compound & space group & functional & plasma frequency [eV] \\
\hline
Ba8MgIn6Ag2Rh2 & P1 & ML-r²SCAN & 1.73 \\
As$_2$ZnAl & Pmm2, no. 25 & ML-r²SCAN & 4.16 \\